Predictions of a model fitted to DFT for materials that may not exist.

## orthorhombic IrNS (Pca2₁)
ML-r2SCAN results
mean electron mass: 0.6 electron masses

## RbNpO4 (P4/mmm)
ML-r2SCAN results
mean electron mass: 7 electron masses

## monoclinic KAgAlF₆ (C2)
ML-r2SCAN results
mean electron mass: 17 electron masses

## triclinic K₂YNp₂Se₃S₃ (P1)
ML-r²SCAN+rVV10 results
mean electron mass: 5 electron masses

## cubic RbY₃F₁₀ (Fm3̄m)
ML-r2SCAN results
mean electron mass: 1.1 electron masses

## monoclinic C₂H₄LiN₅O₆ (C2/c)
ML-r²SCAN+rVV10 results
mean electron mass: 10 electron masses

## monoclinic Cs₄RuO₄ (C2/m)
ML-r2SCAN results
mean electron mass: 14 electron masses

## monoclinic SnTa(PO₄)₂ (C2/m)
ML-r2SCAN results
mean electron mass: 5 electron masses

## Rb4Ba6Mn3P2Se18 (P21/m)
ML-r²SCAN+rVV10 results
mean electron mass: 3 electron masses

## hexagonal K₄La₂MgP₄ (P6̄2m)
ML-r²SCAN+rVV10 results
mean electron mass: 0.6 electron masses

## monoclinic CeCl₃F (C2/m)
ML-r²SCAN+rVV10 results
mean electron mass: 31 electron masses

## cubic ZnSnF₆ (zinc hexafluorostannate) (Fm3̄m)
ML-r2SCAN results
mean electron mass: 0.5 electron masses